monolayer PbI2 on RhTe2 | ML-r2SCAN+rVV10 | unrelaxed work of separation: 0.21 J/m²
ML GaS/Ir(111) | ML-r2SCAN+rVV10 | unrelaxed work of separation: 0.90 J/m²